Predictions of a model fitted to DFT (not simulated directly)

ML-r2SCAN with HSE06 band edges gives an As substitutional on S in Y3ONS2 (C2/m, monoclinic) (remark: further charges may be stable) a transition level above valence band (0/-1) of 1.38 eV.
ML-DD-RSH-CAM gives Li on Sr's site in SrBe2N2 (I4/mcm) (remark: further charges may be stable) a transition level above valence band (0/-1) of 0.93 eV.
ML-r2SCAN with HSE06 band edges predicts that an Al substitutional on Mg in ordered inverse spinel dimagnesium titanate (remark: further charges may be stable) has a transition level above valence band (0/-1) of 4.79 eV.
ML-DFT-HSE06 predicts that an O antisite on the F site in Na5Y4Si4O16F (I-4, tetragonal) (remark: further charges may be stable) has a transition level above valence band (0/-1) of 1.91 eV.
ML-DFT-HSE06 predicts that a Se substitutional on As in Ca3Mg2Cu2As4 (P-3m1, trigonal) (remark: further charges may be stable) has a transition level above valence band (0/-1) of 0.95 eV.
ML-r2SCAN with HSE06 band edges predicts that a Sr substitutional on Cs in Cs3In5Ga4 (I-4m2, tetragonal) (remark: further charges may be stable) has a transition level above valence band (0/-1) of 0.52 eV.
ML-DFT-HSE06 gives a K substitutional on Ba in BaB2S4 (Cccm, orthorhombic) (remark: further charges may be stable) a transition level above valence band (0/-1) of 0.28 eV.
ML-DFT-HSE06 gives a C substitutional on P in Ca4SiP4 (P4_2/nmc, tetragonal) (remark: further charges may be stable) a transition level above valence band (0/-1) of 0.60 eV.
ML-DFT-HSE06 gives a Nb substitutional on Mo in In2MoO6 (P4_2/mnm, tetragonal) (remark: further charges may be stable) a transition level above valence band (0/-1) of 0.68 eV.
ML-DFT-HSE06 gives N on O's site in SrSiO3 (P-1) (remark: further charges may be stable) a transition level above valence band (0/-1) of 2.47 eV.
ML-DD-RSH-CAM gives an I antisite on the In site in Sr2InIO6 (C2/m, monoclinic) (remark: further charges may be stable) a transition level above valence band (0/-1) of 3.17 eV.
ML-r2SCAN+rVV10 with HSE06 band edges gives a B substitutional on Ge in Sr2AlGeP (P2_1/m, monoclinic) (remark: further charges may be stable) a transition level above valence band (0/-1) of 0.32 eV.
ML-r2SCAN+rVV10 with HSE06 band edges predicts that a Mg substitutional on Al in ordered In0.875Al0.125As (F-43m, cubic) (remark: further charges may be stable) has a transition level above valence band (0/-1) of 0.03 eV.
ML-r2SCAN+rVV10 with HSE06 band edges gives an Ag vacancy in AgGaSeS (Cc, monoclinic) (remark: further charges may be stable) a transition level above valence band (0/-1) of 0.06 eV.
ML-DFT-HSE06 predicts that a Nb substitutional on Zr in zirconium(IV) oxide (P2_1/c, monoclinic) (remark: further charges may be stable) has a transition level above valence band (0/-1) of 4.38 eV.
ML-DFT-HSE06 gives a Cr substitutional on Sn in stannic fluoride (I4/mmm, tetragonal) (remark: further charges may be stable) a transition level above valence band (0/-1) of 3.21 eV.